Read every value below as a machine-learned estimate of what the stated method would give, not as a calculation or measurement. Some random noise has been added.

In the case of B on Si's site next to Li on Si's site in zinc-blende SiGe (F-43m, an ordered alloy), the pair binding energy for neutral pair from neutral constituents (isolated defects minus complex) from ML-estimated HSE06 hybrid DFT is 0.6 eV.
For the vacancy-dopant cluster Be4V in diamond cubic Si after capturing interstitial sodium, the neutral-interstitial binding energy at the ML-estimated HSE06 hybrid DFT level of theory is 3.0 eV.
For Ni on Si's site next to interstitial Fe in diamond cubic Si (Fd-3m), the pairing energy for neutral defects (isolated defects minus complex) expected from ML-estimated HSE06 hybrid DFT is 2.00 eV.
The interstitial binding energy (relative to the existing neutral cluster and a distant neutral interstitial, positive if bound) obtained with ML-estimated HSE06 hybrid DFT for the Li_i defect held at a single Sb3V defect in diamond-cubic Ge is about 1.08 eV.
The predicted attachment energy (one extra neutral interstitial joining a neutral cluster, positive if bound) for manganese at an interstitial site trapped by a complex of one vacancy and one Be on adjoining lattice sites in Ge, using ML-estimated HSE06 hybrid DFT, is 3.5 eV.
Estimated total association energy (energy released when the vacancy and all dopants come together, all species neutral) for a dopant-vacancy complex of composition In2C2V in diamond-cubic Ge (Fd-3m) (ML-estimated HSE06 hybrid DFT): about 2.1 eV.
If you need the sequential binding energy (energy with which the preformed neutral cluster holds one further neutral interstitial) for a dopant-vacancy complex of composition ZnV in diamond-cubic germanium after capturing an interstitial molybdenum atom, ML-estimated HSE06 hybrid DFT gives 2.67 eV.
For the Bi-Ag pair (BiSi–AgSi) in diamond cubic Si, the binding energy E$_b$ for neutral pair from neutral constituents (energy released on pairing) expected from ML-estimated HSE06 hybrid DFT is about 1.2 eV.
Evaluating the association energy (neutral pair from neutral constituents, > 0 is attractive) for La_Ge–Ag_i in diamond-cubic Ge (Fd-3m) with ML-estimated HSE06 hybrid DFT gives 2.32 eV.
Next is the complex formed when an extra chlorine atom between lattice sites joins the B3V cluster in silicon-I (remark: all defects neutral), where ML-estimated HSE06 hybrid DFT puts the binding energy of the added interstitial at 5.6 eV.
Applied to Be_Ge-Ruᵢ in α-germanium, ML-estimated HSE06 hybrid DFT gives the pair binding energy for neutral pair from neutral constituents (positive if bound) as 1.8 eV.
